These calculated values have been blurred a little, so none is exact

1. polar orthorhombic HfO2, In on Hf's site: approximate HSE06 (remark: the host may rearrange around In_Hf(+1)) ε(+1/0) above the valence band maximum 0.93 eV